# Learned estimates of DFT results (not first-principles results)

formula  symmetry  theory  CBM effective mass [m0]
triclinic MnCoCuO5  P-1  ML-r²SCAN+U  2.8